Surrogate-model predictions

surrogate HSE06 gives the Hf_Al substitutional defect in the first coordination shell of the Mn-on-Al substitution in wurtzite AlN a binding energy of the complex formed via Hf_Al(+1) + Mn_Al(-1) → Hf_Al–Mn_Al(0) of 0.75 eV.
ML-estimated HSE06 gives N substituting for O with P on the O sublattice as its nearest neighbour in alpha-quartz SiO2 [P3221] (remark: shallow levels aren't counted) a thermodynamic charge transition level (0/-2) from the valence band of 5.42 eV.